Within ML-r2SCAN+rVV10, rhombohedral TlEuS2 (thallium europium sulfide) (space group R-3m) is found to have an interband ε2 (0.5 eV) of 8.8. Within ML-r2SCAN+rVV10, monoclinic H16OSi10 (space group P21) is found to have a distance to the next valence band of 0.005 eV. tetragonal La-Zr-Rh-Zn compound LaZrRh4Zn2 (space group P4/mmm) was studied in ML-r²SCAN, where its interband ε2 (1 eV) equals 35.4. Ti2GeSi (space group P21/m) was studied in ML-r²SCAN, where its absorption of a small sphere in water (700 to 1350 nm) equals 5.20 μm²/μm³. trigonal CHfSeTi (space group P-3m1) was studied in ML-r²SCAN, where its interband ε2 (0.75 eV) equals 44.4. AlTaO4 (space group P2/c) was studied in ML-r2SCAN shifted to the HSE06 gap, where its refractive index at 589 nm equals 2.06. Within ML-r²SCAN, monoclinic Ba-Rh-In-Al compound Ba2Rh2InAl3 (space group Cm) is found to have a colour CIELAB (L*) of 74.5. Within ML-r²SCAN, orthorhombic LiCrSnS4 (lithium chromium tin sulfide) (space group Imma) is found to have a minimum lattice thermal conductivity of 0.87 W/(m K).